Task: estimate the ML-r2SCAN+rVV10 result for La4Ag2Zn [R-3m].
Answer: wavelength of the dip in R(λ) 513 nm